SrSe<sub>3</sub>O<sub>6</sub> in Cmmm
functional: ML-r2SCAN
mean lattice thermal conductivity with one isotope of each element at 300 K by the Boltzmann equation in r2SCAN: 1.63 W/(m K)

CsK2AgBr4 in Cmcm, at 300 K
functional: ML-r²SCAN+rVV10
isotopically pure lattice thermal conductivity: 0.43 W/(m K)

Rb2HfTiCd2As4 in No. 5, at T = 300 K
functional: ML-r²SCAN+rVV10
isotopically pure lattice thermal conductivity: 1.17 W/(m K)

S3MgSn2O9 in P-3m1, at 300 K
functional: ML-r²SCAN+U
isotopically pure lattice thermal conductivity: 1.05 W/(m K)

BiCl<sub>3</sub> in R-3, temperature: 300
functional: ML-r²SCAN+rVV10
mean lattice thermal conductivity with one isotope of each element at 300 K by the Boltzmann equation in r2SCAN: 0.73 W/(m K)

BaMgO<sub>2</sub> in C2/m, calculated at 300 K
functional: ML-r2SCAN
isotopically pure lattice thermal conductivity: 3.6 W/(m K)

NiGaIO<sub>6</sub> in P-31c, calculated at 300 K
functional: ML-r2SCAN
isotopically pure lattice thermal conductivity: 11.3 W/(m K)

Cs2LaReN4 in P-1, temperature: 300
functional: ML-r2SCAN
mean lattice thermal conductivity with one isotope of each element at 300 K by the Boltzmann equation in r2SCAN: 0.98 W/(m K)

Al2Ga3Sb3Se3 in Pmm2
functional: ML-r2SCAN
mean lattice thermal conductivity with one isotope of each element at 300 K by the Boltzmann equation in r2SCAN: 7.6 W/(m K)

BaPd2Se4 in P21/m, temperature: 300
functional: ML-r²SCAN+rVV10
mean lattice thermal conductivity with one isotope of each element at 300 K by the Boltzmann equation in r2SCAN: 1.93 W/(m K)

CaIn2PuO6 in Ibca, temperature: 300
functional: ML-r2SCAN
mean lattice thermal conductivity with one isotope of each element at 300 K by the Boltzmann equation in r2SCAN: 5.8 W/(m K)

Sr<sub>6</sub>PdO<sub>8</sub> in Fm-3m, calculated at 300 K
functional: ML-r²SCAN+U
isotopically pure lattice thermal conductivity: 5.8 W/(m K)

FrGaSn<sub>2</sub> in P2<sub>1</sub>2<sub>1</sub>2<sub>1</sub>, temperature: 300
functional: ML-r2SCAN
mean lattice thermal conductivity with one isotope of each element at 300 K by the Boltzmann equation in r2SCAN: 0.66 W/(m K)

MgCo2S4 in Fd-3m
functional: ML-r2SCAN
mean lattice thermal conductivity with one isotope of each element at 300 K by the Boltzmann equation in r2SCAN: 23.1 W/(m K)

K<sub>2</sub>Ag<sub>2</sub>ThSe<sub>4</sub> in C2/m, calculated at 300 K
functional: ML-r²SCAN+rVV10
isotopically pure lattice thermal conductivity: 0.89 W/(m K)

SrSn6Po4Te6Pb3 in R3, at 300 K
functional: ML-r²SCAN+rVV10
isotopically pure lattice thermal conductivity: 0.54 W/(m K)

KGd<sub>2</sub>NbO<sub>6</sub> in C2/m
functional: ML-r2SCAN
mean lattice thermal conductivity with one isotope of each element at 300 K by the Boltzmann equation in r2SCAN: 4.2 W/(m K)

AgY<sub>5</sub>Se<sub>8</sub> in F-43m, calculated at 300 K
functional: ML-r²SCAN+rVV10
isotopically pure lattice thermal conductivity: 1.75 W/(m K)

BaCu<sub>2</sub>GeSe<sub>2</sub>S<sub>2</sub> in C2/m, calculated at 300 K
functional: ML-r²SCAN+rVV10
isotopically pure lattice thermal conductivity: 1.25 W/(m K)

CsTbIn4Bi2S11 in R-3m, at 300 K
functional: ML-r²SCAN+rVV10
isotopically pure lattice thermal conductivity: 1.45 W/(m K)

defect chalcopyrite ZnIn<sub>2</sub>Se<sub>4</sub>
functional: ML-r2SCAN
mean lattice thermal conductivity with one isotope of each element at 300 K by the Boltzmann equation in r2SCAN: 5.2 W/(m K)

Cd2SnGeAs4 in I-4, at 300 K
functional: ML-r²SCAN+rVV10
isotopically pure lattice thermal conductivity: 6.7 W/(m K)

BeFe<sub>2</sub>C<sub>2</sub>O<sub>9</sub> in P-1, calculated at 300 K
functional: ML-r²SCAN+U
isotopically pure lattice thermal conductivity: 4.8 W/(m K)

Lu6UO12 in R-3
functional: ML-r2SCAN
mean lattice thermal conductivity with one isotope of each element at 300 K by the Boltzmann equation in r2SCAN: 4.9 W/(m K)

olivine Co<sub>2</sub>SiO<sub>4</sub>, calculated at 300 K
functional: ML-r²SCAN+U
isotopically pure lattice thermal conductivity: 6.1 W/(m K)

MgMn<sub>3</sub>O<sub>4</sub> in Pmn2<sub>1</sub>, calculated at 300 K
functional: ML-r2SCAN
isotopically pure lattice thermal conductivity: 17.6 W/(m K)

K<sub>2</sub>CdSiTe<sub>2</sub>Se<sub>2</sub> in P2/c
functional: ML-r²SCAN+rVV10
mean lattice thermal conductivity with one isotope of each element at 300 K by the Boltzmann equation in r2SCAN: 0.48 W/(m K)

BaScV<sub>3</sub>PbO<sub>11</sub> in P-1
functional: ML-r2SCAN
mean lattice thermal conductivity with one isotope of each element at 300 K by the Boltzmann equation in r2SCAN: 1.39 W/(m K)

Cs<sub>2</sub>SnO<sub>2</sub> in P2<sub>1</sub>2<sub>1</sub>2<sub>1</sub>, calculated at 300 K
functional: ML-r2SCAN
isotopically pure lattice thermal conductivity: 0.62 W/(m K)

ErBi2O4Cl in P4/mmm, at 300 K
functional: ML-r2SCAN
isotopically pure lattice thermal conductivity: 6.7 W/(m K)

Cu2CdSiS4 in Pmn21
functional: ML-r2SCAN
mean lattice thermal conductivity with one isotope of each element at 300 K by the Boltzmann equation in r2SCAN: 3.9 W/(m K)

Zr2FePtSb2 in I-42d, temperature: 300
functional: ML-r2SCAN
mean lattice thermal conductivity with one isotope of each element at 300 K by the Boltzmann equation in r2SCAN: 10.1 W/(m K)